Source of all values: a machine-learned model estimating the named method's output, not calculations or measurements. Some random noise has been added.

Evaluating the interface segregation energy (lowest-energy interface site minus semiconductor bulk site) for one Te atom in place of a host Ge atom at the interface of Nb5Si3 on Ge(111) (remark: an idealized interface) with ML-r2SCAN gives -2.4 eV.
Going by ML-r2SCAN, the interface segregation energy (lowest-energy interface site minus semiconductor bulk site) for the Na_i defect at the interface of Mo3Ga (relaxed from COD 4003990) on Si(110) (remark: an idealized interface) should be about -1.25 eV.
Note on a single Cu interstitial at the interface of Au on Si(111) (remark: an idealized interface): best-site segregation energy (interface minus semiconductor interior) with ML-r2SCAN is -1.5 eV.
The ML-r2SCAN data give the segregation energy (dopant energy at the best interface site minus that inside the semiconductor) for interstitial Cl at an interface site in the ZrSi2 (C49)/Si(110) stack (remark: an idealized interface) as -4.14 eV.
The ML-r2SCAN prediction for the best-site segregation energy (interface minus semiconductor interior) of the VSi2/Ge(001) heterointerface hosting one Au atom in an interstitial position (remark: an idealized interface) is -2.9 eV.
The segregation energy for the O_i defect at the junction of Mo3Si and SiGe(110) (remark: an idealized interface), according to ML-r2SCAN, is -0.52 eV.
The table lists the ML-r2SCAN segregation energy (negative when the best interface site is more stable than a site inside the semiconductor) for In on the Ge sublattice at the boundary between Ge(001) and a film of amorphous Ho0.7Si0.3O1.41N0.16 (remark: an idealized interface; a learned potential made the glass) as 0.13 eV.
The ML-r2SCAN prediction for the dopant segregation energy (positive if the dopant prefers the semiconductor interior to every interface site) of Ta5Si3 on Si(111) with In on a host lattice site at the interface (remark: an idealized interface) is -0.9 eV.
For the Ba/SiGe(110) heterointerface hosting an interstitial Nb atom (remark: an idealized interface), the minimum segregation energy (interface minus semiconductor interior, at the most favourable site) expected from ML-r2SCAN is -1.25 eV.
Checked the ML-r2SCAN interface segregation energy (referenced to the dopant inside the semiconductor, negative if the best interface site attracts it) for Ni at an interstitial site at the Si(110) face beneath a layer of Sb (remark: an idealized interface) and got about 0.2 eV.
The short answer is that the ML-r2SCAN bulk-to-interface transfer energy (dopant energy at the best interface site minus that in the semiconductor) for one Mo atom in an interstitial position sitting between the amorphous Dy2O3 film and the SiGe(001) surface (remark: an idealized interface; a learned potential made the glass) is about -0.52 eV.
The entry for Bi substituting for Si at the interface of Si(111) with an overlayer of Fe3Si (remark: an idealized interface) records the ML-r2SCAN solute segregation energy (energy with the dopant at its preferred interface site less that with it in the semiconductor) as -0.6 eV.
